Values estimated by a neural network for possibly hypothetical materials (not simulated directly)

Na2CuSb [F-43m, cubic] was studied in ML-DFT (r2SCAN), where its largest shear thickness coupling k2 equals 1.7 %.

Within ML-DFT (r2SCAN), LaAsSe [P213] is found to have a largest shear thickness coupling k2 of 1.2 %.

BaMgCdSbAs [Cmc21, orthorhombic] was studied in ML-r2SCAN+rVV10 and r2SCAN, where its largest shear thickness coupling k2 equals 1.8 %.

CsInSiO4 [Imm2, orthorhombic] was studied in ML-DFT (r2SCAN), where its largest shear thickness coupling k2 equals 5.0 %.